A fitted model's guesses (not calculations)

With ML-r2SCAN, we obtain for SrPd3Au9 (C2/m) an estimated band gap of 0.00 eV. Calculations on Ca8Mg2IrY (P-4m2) with ML-r2SCAN yield an estimated band gap of 0.00 eV. Calculations on orthorhombic Ca$_3$Te$_9$Sb$_2$ (Immm) with ML-r2SCAN yield an estimated band gap of 0.00 eV. Calculations on tetragonal BeAl$_2$SnN$_4$ (I$\bar{4}$2m) with ML-r2SCAN+rVV10 yield an estimated band gap of 2.94 eV.